Surrogate-model predictions for real and hypothetical materials (not simulated directly):

Q: What does ML-r²SCAN+rVV10 give for Ag1 Er1 O2 [R-3m]?
A: The vibrational zero-point energy is 51 meV per atom.

Task: estimate the ML-r2SCAN result for Zn2InAsN4 [Pmn21].
Answer: vibrational zero-point energy 71 meV per atom

Task: estimate the ML-r²SCAN+U result for Mg2ScWO6 [P1].
Answer: vibrational zero-point energy 71 meV per atom

Q: What does ML-r2SCAN give for RaSnO2 [P21/c]?
A: The vibrational zero-point energy is 40 meV per atom.

Q: What does ML-r²SCAN+rVV10 give for Ca3Po2Se [Cc]?
A: The vibrational zero-point energy is 23 meV per atom.

Q: What does ML-r2SCAN give for Ba1 F1 K1 S1 [Cmme]?
A: The vibrational zero-point energy is 28 meV per atom.

Q: What does ML-r²SCAN+rVV10 give for Cd4 Te9 Zn3 [I4/mmm]?
A: The vibrational zero-point energy is 19 meV per atom.

Q: What does ML-r2SCAN give for B12 La2 O30 Pt3 Sr3 [P-1]?
A: The vibrational zero-point energy is 105 meV per atom.

Q: What does ML-r2SCAN give for Ba5 Ga2 N4 [Cmce]?
A: The vibrational zero-point energy is 33 meV per atom.

Q: What does ML-r2SCAN give for P1 Pd3 [Cmcm]?
A: The vibrational zero-point energy is 32 meV per atom.

Q: What does ML-r²SCAN+rVV10 give for C18H18O2S2 [P21/c]?
A: The vibrational zero-point energy is 209 meV per atom.

Task: estimate the ML-r²SCAN+U result for Cr3Fe23Sb3S15O25 [P21].
Answer: vibrational zero-point energy 55 meV per atom

Task: estimate the ML-r2SCAN result for YWN3 [Pm].
Answer: vibrational zero-point energy 73 meV per atom

Task: estimate the ML-r2SCAN result for Ag2 Er2 Gd2 O18 Se5 [P21].
Answer: vibrational zero-point energy 62 meV per atom

Q: What does ML-r2SCAN give for C2InNpO7 [Imma]?
A: The vibrational zero-point energy is 97 meV per atom.

Task: estimate the ML-r²SCAN+rVV10 result for Hg2TeSe [P3m1].
Answer: vibrational zero-point energy 16 meV per atom

Task: estimate the ML-r2SCAN result for O6 Sr1 W1 Zr1 [P-31c].
Answer: vibrational zero-point energy 66 meV per atom

Task: estimate the ML-r²SCAN+rVV10 result for Al1 Sb3 Se4 Te3 [P-3m1].
Answer: vibrational zero-point energy 22 meV per atom

Task: estimate the ML-r2SCAN result for Ba3 Ga4 Lu1 O5 Ru2 S9 [P1].
Answer: vibrational zero-point energy 46 meV per atom

Q: What does ML-r²SCAN+rVV10 give for Al1 Se6 Y3 [Cmc21]?
A: The vibrational zero-point energy is 29 meV per atom.

Task: estimate the ML-r2SCAN result for ScInTe3 [P-31m].
Answer: vibrational zero-point energy 22 meV per atom

Task: estimate the ML-r2SCAN result for Ba2AuGa4Al3 [C2/m].
Answer: vibrational zero-point energy 27 meV per atom

Task: estimate the ML-r2SCAN result for Fe1 In1 O8 Ta2 [Cm].
Answer: vibrational zero-point energy 67 meV per atom

Q: What does ML-r2SCAN give for Cu1 Mg1 N1 [F-43m]?
A: The vibrational zero-point energy is 59 meV per atom.